# Approximate values from a learned model for real and hypothetical materials (not first-principles results)

[ML-r²SCAN shifted to the HSE06 gap] Na₂PuF₆ (Immm): Abbe number (νd) = 59.1
[ML-r²SCAN shifted to the HSE06 gap] CuTiON (R3m): Abbe number (νd) = 5.90
[ML-r²SCAN+U+rVV10 shifted to the HSE06 gap] C₄Na₁₂Au₃Mo₂N₂O₁₀ (P-1): Abbe number (νd) = 9.4
[ML-r²SCAN shifted to the HSE06 gap] Sr₂CuF₆ (I4/mmm): Abbe number (νd) = 37.4
[ML-r²SCAN shifted to the HSE06 gap+SOC] BiHfSbS₆ (P-31c): Abbe number (νd) = 6.5
[ML-r²SCAN+rVV10 shifted to the HSE06 gap] Fr₂KLuI₆ (Fm-3m): Abbe number (νd) = 23.6
[ML-r²SCAN shifted to the HSE06 gap] In2Ge2SO3 (C2/c): Abbe number (νd) = 7.1
[ML-r²SCAN+rVV10 shifted to the HSE06 gap] Np₂OBr₈ (Immm): Abbe number (νd) = 6.9
[ML-r²SCAN shifted to the HSE06 gap] BaAs₂O₆ (P-31m): Abbe number (νd) = 54.1
[ML-r²SCAN+rVV10 shifted to the HSE06 gap] H₁₃C₁₀SN₁₂Cl (P2/c): Abbe number (νd) = 17.4
[ML-r²SCAN+rVV10 shifted to the HSE06 gap] C₁₂H₁₆Cl₂Mn₂ (P-1): Abbe number (νd) = 34.4
[ML-r²SCAN+rVV10 shifted to the HSE06 gap] K₃TaS₄ (Pnma): Abbe number (νd) = 14.6